Estimated by a model fitted to DFT

We ran surrogate r2SCAN+rVV10 on Ru(10-10) (P6$_{3}$/mmc) grown on Hf$_{5}$Te$_{4}$(110) (I4/m) and found that its work of separation per unit area is 2.75 J/m2.
We ran surrogate r2SCAN+rVV10 on the aluminium diboride-structured YB$_{2}$(10−11)/TiAl(101) interface (remark: this method has passed no lab check, and failed one on pairs that react) and found that its interface separation energy is 2.77 J/m2.
When Ir$_{2}$Si(010) (Pnma) grown on ZnGa$_{2}$S$_{4}$(100) (I-4) is calculated with surrogate r2SCAN+rVV10 (remark: this method failed a lab check: work of separation), the work of separation per unit area is 1.37 J/m2.
When Ti$_{2}$O(01-11) (P-3m1) grown on CaMg$_{2}$Bi$_{2}$(10-11) (P-3m1) is calculated with surrogate r2SCAN+rVV10 (remark: this method failed a lab check: work of separation), the work of separation per unit area is 1.2 J/m2.